Properties predicted by machine learning for real and hypothetical materials

[ML-r²SCAN] ZnNiB₂Ir₄Au (F-43m, cubic): Drude plasma frequency = 4.41 eV
[ML-r2SCAN+rVV10] ordered SrCd₀.₅Zn₀.₅S₂ (P2₁, monoclinic): modulus of rigidity = 22.7 GPa